Estimates for ideal, clean interfaces

Q: What does ML-predicted r²SCAN+rVV10 give for a Cmcm YSi(001)/P63/mmc Hf(10-10) junction?
A: The work of separation (WoS) is 3.03 J/m².

Q: What does ML-predicted r²SCAN+rVV10 give for R-3m NaRhO2(10-14) on Immm LiC(011)?
A: The work of separation (WoS) is 1.61 J/m².

Q: What does ML-predicted r²SCAN+rVV10 give for a Fm-3m CoSi2(111)/P-3m1 CaCd2P2(0001) junction (remark: this method failed a lab check: work of separation)?
A: The work of separation (WoS) is 0.98 J/m².

Task: estimate the ML-predicted r²SCAN+rVV10 result for a P6/mmm BaAg5(10-10)/Cmcm HfSi2(001) junction.
Answer: work of separation (WoS) 1.85 J/m²

Task: estimate the ML-predicted r²SCAN+rVV10 result for Pm-3m YPt3(110) on P4/nmm Bi2OS2(001) (remark: this method failed a lab check: work of separation).
Answer: work of separation (WoS) 1.84 J/m²

Task: estimate the ML-predicted r²SCAN+rVV10 result for a Fm-3m PbSe(111)/Pnma SrCO3(101) junction.
Answer: work of separation (WoS) 0.27 J/m²

Q: What does ML-predicted r²SCAN+rVV10 give for a Fm-3m PaN(111)/P63/mmc Tb(10-10) junction?
A: The work of separation (WoS) is 3.09 J/m².

Q: What does ML-predicted r²SCAN+rVV10 give for a P63mc Ru7B3(10-10)/Pm-3m YZn(100) junction?
A: The work of separation (WoS) is 4.57 J/m².

Q: What does ML-predicted r²SCAN+rVV10 give for a P63/mmc Sr(10-11)/R-3m KDyS2(10-14) junction (remark: this method failed a lab check: work of separation)?
A: The work of separation (WoS) is 0.92 J/m².

Task: estimate the ML-predicted r²SCAN+rVV10 result for a Fm-3m ScSe(100)/Pnma BaCu2S2(001) junction (remark: this method failed a lab check: work of separation).
Answer: work of separation (WoS) 1.08 J/m²

Q: What does ML-predicted r²SCAN+rVV10 give for P-6m2 WN(10-10) on Fm-3m ErSb(100)?
A: The work of separation (WoS) is 1.19 J/m².

Q: What does ML-predicted r²SCAN+rVV10 give for a P63/mmc PtSn(10-11)/P63/mmc MnTe(10-10) junction (remark: this method failed a lab check: work of separation)?
A: The work of separation (WoS) is 1.48 J/m².